ML estimates for possibly hypothetical materials.

ML-r²SCAN with HSE06 band edges run on ZrMo2/AlGaN2(0001) interface (remark: this method failed a lab check) finished: Schottky barrier height for electrons = 1.13 eV
ML-r²SCAN with HSE06 band edges run on YZn12/CdSe(000-1) interface (remark: this method failed a lab check) finished: Schottky barrier height for electrons = -0.09 eV
ML-r²SCAN with HSE06 band edges run on YGa2/3C-SiC(110) interface (remark: this method failed a lab check) finished: Schottky barrier height for electrons = 0.73 eV
ML-r²SCAN with HSE06 band edges run on NbRh3/ZnTe(001) interface (remark: this method failed a lab check) finished: Schottky barrier height for electrons = 1.44 eV